Estimates for ideal, clean interfaces

W (110) [Im3̄m]/ErMg (110) [Pm3̄m]; ML-predicted r²SCAN+rVV10; interfacial work of separation 3.39 J m⁻²
Pmn21 WTe2(001) on P21/c PrCuS2(001); ML-predicted r²SCAN+rVV10 (remark: this method failed a lab check: work of separation); interfacial work of separation 0.39 J m⁻²
Pm-3m ScF3(100) on Fm-3m MgO(100); ML-predicted r²SCAN+rVV10; interfacial work of separation 0.38 J m⁻²
I-43d Y2C3(110) on Im-3m Nb(110); ML-predicted r²SCAN+rVV10; interfacial work of separation 2.6 J m⁻²
Al (001) on top of rutile-type GeO₂ (101); ML-predicted r²SCAN+rVV10 (remark: this method failed a lab check: a work of adhesion's change between two substrates); interfacial work of separation 2.71 J m⁻²
Fm-3m TaC(100) on P3121 BeF2(01-11); ML-predicted r²SCAN+rVV10 (remark: this method failed a lab check: work of separation); interfacial work of separation 1.3 J m⁻²
TiC (100) [Fm3̄m]/NdGa₂ (0001) [P6/mmm]; ML-predicted r²SCAN+rVV10; interfacial work of separation 2.31 J m⁻²
TaN (101̄0) [P6̄2m]/LuIr₂ (110) [Fd3̄m]; ML-predicted r²SCAN+rVV10; interfacial work of separation 4.05 J m⁻²
Im-3m Nb(110) on Cmcm YSi(001); ML-predicted r²SCAN+rVV10; interfacial work of separation 2.83 J m⁻²
PtCoO₂ (0001) [R3̄m]/Y₃TaO₇ (110) [C222₁]; ML-predicted r²SCAN+rVV10 (remark: this method failed a lab check: work of separation); interfacial work of separation 2.69 J m⁻²
IrGe (101) [Pnma]/LaCu₂ (101̄1) [P6/mmm]; ML-predicted r²SCAN+rVV10; interfacial work of separation 2.84 J m⁻²
TiS₃ (001) [P2₁/m]/CuAlO₂ (011̄2) [R3̄m]; ML-predicted r²SCAN+rVV10; interfacial work of separation 0.4 J m⁻²